Neural-network predictions (not calculations).

1. Ir in the Ti matrix (T = 400 K): ML-DFT-r2SCAN grain boundary segregation free energy -0.54 eV
2. Cu2SiSe4 in I-42m: ML-r2SCAN, from the Fermi surface mean intraband plasma frequency 2.94 eV
3. rhombohedral KLaS₂(101̄4)/TiO₂(112) [I4₁/amd] interface: ML-r2SCAN+rVV10 with HSE06 band edges valence-band edge of KLaS₂ above that of TiO₂ 2.06 eV
4. Sb2B3Cl3 in I4/mcm, (112) surface: ML-r2SCAN+rVV10 E_vac − E_VBM 5.84 eV
5. Na2CdTiO4 in I-4: ML-DFT-HSE06 optical dielectric constant 2.94
6. YAgSe₂ in Cm, No. 8, selenium antisite on the yttrium site (Se_Y): ML-DD-RSH-CAM (remark: further charges may be stable) (0/1-) defect level above the top of the valence band 0.49 eV
7. CaCo₂P₂ in I4/mmm, No. 139, paired P-on-Co and Co-on-P antisites, charge: 0: ML-r2SCAN+rVV10 formation energy of a close antisite pair 3.70 eV
8. Cu2VN3 in Cmc21: ML-DFT-HSE06 estimated energy gap 0.45 eV